# Neural-network predictions for real and hypothetical materials (not first-principles results)

Calculations on Cs3CrO3 in C2/m with ML-HSE06 yield an estimated band gap of 2.48 eV.
Calculations on Sc$_{4}$Al$_{3}$Mo$_{6}$N$_{13}$ in P$\bar{1}$ with ML-HSE06 yield an estimated band gap of 0.83 eV.
With ML-r2SCAN+rVV10, we obtain for the cubic LiF(100)/orthorhombic DyCl$_{3}$(001) interface, fit 2 (remark: this method failed a lab check) a work of separation of 0.12 J/m².
Calculations on the (01$\bar{1}$8) facet of Ni$_{2}$ZnGe$_{3}$ in R3m with ML-RPBE yield an adsorption energy of O by RPBE of 0.44 eV.
Calculations on the (10-17) surface of Ti2SnC in R-3m with ML-r²SCAN yield a work function of 3.93 eV.
Calculations on Hg in Fd$\bar{3}$m with ML-r²SCAN yield a mean linear thermal expansion at 300 K of 24.7 ppm/K.
With ML-r²SCAN, we obtain for CaSc$_{2}$O$_{4}$ in Pnma a static dielectric constant of 20.1.
With ML-HSE06, we obtain for MgHg2Cd2Te5 in I-4m2 an estimated band gap of 1.05 eV.